Machine-learning estimates for known or invented materials (not simulated directly):

ML-r²SCAN gives intermetallic ScTiHgGa (space group Pmmm) an elastic constant (C66) of 70.6 GPa. ML-r²SCAN predicts that Mg2HfZrN4 (space group P2/m) has an elastic constant (C66) of 163.0 GPa.